compound  symmetry  theory  bulk resistivity at room temperature [micro-ohm cm]
Mn2Ga6FeNi3Pt6  R3m, no. 160  ML-r²SCAN  24.3
U3Nb3C5Se2  P3m1, no. 156  ML-r²SCAN  97
calcium palladium arsenide (Ca2Pd3As3)  Immm, no. 71  ML-r²SCAN  54
Nb18SiRh7Se45  Amm2, no. 38  ML-r²SCAN  232
La5RhAu9  I4mm  ML-r²SCAN  37.5
YZn2Al2  I4/mmm  ML-GGA-PBEsol  11.0
Y2InN  P63/mmc  ML-PBEsol with spin–orbit coupling  34.4
Gd4Ti15Tc12As3  Pm  ML-PBEsol with spin–orbit coupling  94
AgGa2  Fd-3m  ML-r²SCAN  12.3
CaNbZn2Ga3Au2  R3m  ML-r²SCAN  40.3
lanthanum cobalt silicide (LaCoSi)  I41md, no. 109  ML-r²SCAN  132
LaIr2Al intermetallic  C2/m, no. 12  ML-r²SCAN  57
CuNi2P2  I4/mmm  ML-r²SCAN  18.9
barium zinc silicide (Ba4Zn3Si)  P4/mmm, no. 123  ML-GGA-PBEsol  68
CsCl-type HoCd  -  ML-GGA-PBEsol  26.0
Zr6Ir intermetallic  P-31m, no. 162  ML-r²SCAN  84
BaPdPb  P-62m  ML-r²SCAN  78
lanthanum chromium nitride (La3Cr2N6)  I4/mmm, no. 139  ML-r²SCAN  86
copper indium telluride (Cu5InTe4)  P4, no. 75  ML-r²SCAN  49
yttrium iron germanide (YFe3Ge2)  P6/mmm, no. 191  ML-r²SCAN  66
Mg2Ge  Pnma  ML-r²SCAN  57
ScZr2Ag intermetallic  Pmma, no. 51  ML-PBEsol with spin–orbit coupling  62
La3Ti2O7  I4/mmm  ML-r²SCAN  60
Pt2FeGa intermetallic  P4/mmm, no. 123  ML-GGA-PBEsol  18.4
Lu3Hf10Ga8Ru intermetallic  P-3, no. 147  ML-r²SCAN  129
calcium zinc oxide (Ca3ZnO)  Pm-3m, no. 221  ML-r²SCAN  25.4
copper iron nitride (CuFe5N4)  P-3, no. 147  ML-GGA-PBEsol  111
zirconium platinum silicide (Zr6PtSi2)  P-62m, no. 189  ML-GGA-PBEsol  58
SrHo2Mg7Au2 intermetallic  Pm, no. 6  ML-r²SCAN  33.7
SrCo4Zn8 intermetallic  I4/mmm, no. 139  ML-r²SCAN  23.7
ZrRh6Al intermetallic  R-3m, no. 166  ML-r²SCAN  29.6
ScZrPd6 intermetallic  Amm2, no. 38  ML-r²SCAN  11.1